Neural-network predictions for known or invented materials (not first-principles results)

With ML-r²SCAN, we obtain for an YPd4Mg6Au2(011) slab in #71 an electron work function of 3.69 eV. With ML-r²SCAN, we obtain for a Hf3Zr3SiP(101) slab in #139 an electron work function of 3.60 eV. With ML-r²SCAN, we obtain for a Ti2Ru4SbGe(102) slab in #141 an electron work function of 4.10 eV. With ML-r²SCAN, we obtain for a ScZr2Pd(101) slab in #139 an electron work function of 3.39 eV. Calculations on a VMn8Ir5(201) slab in #65 with ML-r²SCAN yield an electron work function of 4.49 eV. With ML-r²SCAN, we obtain for the (110) surface of Sr2HgO4 in Fd-3m an electron work function of 4.14 eV. With ML-r²SCAN, we obtain for a PtGaSi2(01-12) slab in #166 an electron work function of 4.73 eV. With ML-r2SCAN+rVV10, we obtain for a Sr2Co3(10-12) slab in #164 an electron work function of 2.78 eV. With ML-r²SCAN, we obtain for the (131) surface of Ta2ZrW2 in C2/m an electron work function of 4.60 eV. With ML-vdW-DF3-opt2, we obtain for a MnTiTe4(001) slab in #10 an electron work function of 5.12 eV. With ML-r²SCAN, we obtain for a Pt2TiMo3(11-20) slab in #194 an electron work function of 4.30 eV. With ML-r²SCAN, we obtain for a TlBiO4(100) slab in #14 an electron work function of 6.69 eV.